Values estimated by a neural network for materials that may not exist (not first-principles results):

Compound; Symmetry; System; Method; Result
Ga₃Ir₂Mg; Cmmm, No. 65; -; ML-r2SCAN; elastic constant (C11) 253 GPa
Bi₂B₃O₈H; Pnma, No. 62; (011) facet, from the bulk band edges; ML-r2SCAN; electron affinity 2.58 eV
ZnY₆S₄; Cmcm, No. 63; -; ML-r2SCAN; permittivity at 633 nm (ε1) -4.9
CaTi₄As₆O₂₄; R3̄, No. 148; -; ML-r2SCAN; vibrational free energy (200 K) 66.8 meV/atom
InHgF; P4/nmm, No. 129; -; ML-r2SCAN; predicted band gap with spin-orbit coupling 0.00 eV
Al₂BaTe₄; P4/nbm, No. 125; -; ML-HSE06; electronic polarisability 37.6 Å³ per formula unit
TiPb₇O₁₆; Immm, No. 71; point defect Al_Ti; ML-r²SCAN, against HSE06's band edges; defect's deepest level, from the nearer band edge 0.330 eV
AuPt₄PdCu₁₈; P6₃/m, No. 176; -; ML-r2SCAN; reflectance (550 nm) 62.9 %
Mo₂Hf₄Si₃N₃; C2/c, No. 15; -; ML-r2SCAN; unscreened plasma energy of free electrons 3.25 eV
PdZnTeO₆; P3̄1c, No. 163; -; ML-r²SCAN+rVV10; cohesive energy 3.91 eV/atom
Cu2BiAg2; Cmcm; -; ML-r2SCAN; rms Fermi velocity 8.6 ×10⁵ m/s
Cs2MgP2O6; R-3m; -; ML-r²SCAN+rVV10; magnetic moment 0.000 μB per atom